Ba4Te3S (Cmmm) by ML-r2SCAN+rVV10 => VB1–VB2 splitting 0.002 eV
C11H12F2N4O3 (No. 4) by ML-r2SCAN+rVV10 => VB1–VB2 splitting 0.001 eV
MgLi3Na3Cl8 (No. 166) by ML-r²SCAN => VB1–VB2 splitting 0.002 eV
Ge3H7N3O3S (No. 14) by ML-r2SCAN+rVV10 => VB1–VB2 splitting 0.002 eV
LuKRb2As2 (No. 72) by ML-r2SCAN+rVV10 => VB1–VB2 splitting 0.473 eV
SnCdNa2Br6 (No. 146) by ML-r2SCAN+rVV10 => VB1–VB2 splitting 1.161 eV
PbLiNaF6 (No. 163) by ML-r²SCAN => VB1–VB2 splitting 0.000 eV
C6H8ZnN10O2 (No. 43) by ML-r2SCAN+rVV10 => VB1–VB2 splitting 0.000 eV